Estimates for ideal, clean interfaces

Task: estimate the ML-predicted r²SCAN+rVV10 result for the Mo3Si(111)/hexagonal Si3N4(11-20) interface (remark: this method failed a lab check: work of separation).
Answer: work of separation (WoS) 3 J/m^2

Task: estimate the ML-predicted r²SCAN+rVV10 result for the TaIrTe4(001)/β-Co(100) interface.
Answer: work of separation (WoS) 1.4 J/m^2

Q: What does ML-predicted r²SCAN+rVV10 give for the PtGe2(010)/Ta2AlC(0001) interface?
A: The work of separation (WoS) is 3.6 J/m^2.

Q: What does ML-predicted r²SCAN+rVV10 give for the PtSi(011)/TiO2(101) [P42/mnm] interface (remark: this method failed a lab check: work of separation)?
A: The work of separation (WoS) is 1.5 J/m^2.

Task: estimate the ML-predicted r²SCAN+rVV10 result for the AlInAs2(112) [zincblende (110)]/CsPbF3(110) interface.
Answer: work of separation (WoS) 0.7 J/m^2

Task: estimate the ML-predicted r²SCAN+rVV10 result for 4H-type SiC(11−20) with a La(001) overlayer (remark: this method failed its lab check).
Answer: interfacial cleavage energy 2.9 J/m^2

Task: estimate the ML-predicted r²SCAN+rVV10 result for the KLaTe2(10-11)/La2O2Te(103) interface.
Answer: work of separation (WoS) 0.7 J/m^2

Q: What does ML-predicted r²SCAN+rVV10 give for the IrO2(110)/InGaSb2(001) [zincblende (100)] interface (remark: this method failed a lab check: work of separation)?
A: The work of separation (WoS) is 1.8 J/m^2.

Q: What does ML-predicted r²SCAN+rVV10 give for the HfTe5(010)/MgPd(111) interface?
A: The work of separation (WoS) is 1.1 J/m^2.

Q: What does ML-predicted r²SCAN+rVV10 give for the Ti3Se4(10-10)/HfB2(10-11) interface?
A: The work of separation (WoS) is 1.8 J/m^2.

Q: What does ML-predicted r²SCAN+rVV10 give for the Ti2GaN(0001)/LiO(11-20) interface (remark: this method failed a lab check: work of separation)?
A: The work of separation (WoS) is 8.6 J/m^2.

Q: What does ML-predicted r²SCAN+rVV10 give for the Pt(111)/PdCu3(110) interface?
A: The work of separation (WoS) is 3.6 J/m^2.

Q: What does ML-predicted r²SCAN+rVV10 give for P-3m1 TiTe2(0001) on R-3m RbTmO2(10-11) (remark: this method failed a lab check: work of separation)?
A: The work of separation (WoS) is 0.3 J/m^2.

Q: What does ML-predicted r²SCAN+rVV10 give for the ScTe(10-13)/Ru(10-11) interface?
A: The work of separation (WoS) is 3.2 J/m^2.

Q: What does ML-predicted r²SCAN+rVV10 give for the Ta(110)/TiSi2(010) [Cmcm] interface?
A: The work of separation (WoS) is 4.7 J/m^2.

Task: estimate the ML-predicted r²SCAN+rVV10 result for the PtSb(10-10)/TiAlN2(110) [rock salt (100)] interface.
Answer: work of separation (WoS) 1 J/m^2